Formula; Space group; System; Theory; Remark; Charge-state transition level (1-/0) referenced to the VBM [eV]
magnesium zirconium nitride Mg4ZrN4; P-1, triclinic; C replacing N (CN); ML-r2SCAN with HSE06 band edges; further charges may be stable; 1.29
MgGa2Ag2Au2S5O; C2/m, monoclinic; S vacancy (VS); ML-r2SCAN with HSE06 band edges; further charges may be stable; 1.47
CuZnW2O8; P1; Rb on Zn's site; ML-r2SCAN with HSE06 band edges; further charges may be stable; 1.26
barium scandium tantalum oxide Ba2ScTaO6; Fm-3m, cubic; Ti replacing Ta (TiTa); ML-r2SCAN with HSE06 band edges; further charges may be stable; 0.79
HgZn3Te4; Pmn21; Co on Zn's site; ML-hybrid DFT (HSE06); further charges may be stable; 1.29
TiGe2O6; C2/c, monoclinic; Al replacing Ge (AlGe); ML-r2SCAN with HSE06 band edges; further charges may be stable; 1.52
silver cadmium zinc fluoride AgCd2ZnF8; P-1, triclinic; F vacancy (VF); ML-DD-RSH-CAM; further charges may be stable; 5.37
zircon-type ZrSiO4; -; Ce replacing Zr (CeZr); ML-hybrid DFT (HSE06); further charges may be stable; 3.75
Ca2ScN2F; Pnma, orthorhombic; F vacancy (VF); ML-DD-RSH-CAM; further charges may be stable; 3.06
ordered AgSbSe1.5S0.5; P21, monoclinic; Sb vacancy (VSb); ML-hybrid DFT (HSE06); further charges may be stable; 0.35
magnesium molybdenum nitride MgMoN2; P63/mmc, hexagonal; S replacing N (SN); ML-r2SCAN with HSE06 band edges; further charges may be stable; 1.22
BaZn(CO3)F2; P63/m, hexagonal; Pd replacing O (PdO); ML-hybrid DFT (HSE06); further charges may be stable; 4.44
ordered MgSe0.8S0.2; Immm, orthorhombic; H replacing Se (HSe); ML-r2SCAN with HSE06 band edges; further charges may be stable; 1.98
ordered In0.75Ga0.25As; P-43m, cubic; C replacing As (CAs); ML-hybrid DFT (HSE06); further charges may be stable; 0.04
CaLaGa3OS6; P21, monoclinic; O vacancy (VO); ML-r2SCAN with HSE06 band edges; further charges may be stable; 3.21
SiAsSe; Pnna, orthorhombic; Se vacancy (VSe); ML-hybrid DFT (HSE06); further charges may be stable; 1.98